Machine-learning estimates, not calculations

Compound  Functional  Remark  Work of separation W<sub>sep</sub> [J m⁻²]
tetragonal Mn<sub>2</sub>Au(001) deposited on rhombohedral CrI<sub>3</sub>(0001)  surrogate r2SCAN+rVV10  this method failed a lab check: work of separation  0.89
hexagonal NbN(10-10) deposited on B2 PrMg(110)  surrogate r2SCAN+rVV10  -  2.56
perovskite CaSnO<sub>3</sub>(010) deposited on cubic CuCl(110)  surrogate r2SCAN+rVV10  -  0.85
C15 ZrW<sub>2</sub>(100) deposited on orthorhombic MoO<sub>3</sub>(100)  surrogate r2SCAN+rVV10  this method failed a lab check: work of separation  4.23